At the ML-BEEF-vdW, on RPBE's structures level, the (010) surface plane of ZnAl2SiN4 (Pmn2_1, #31) shows an adsorption energy ΔE_H calculated with the BEEF-vdW functional of 0.02 eV.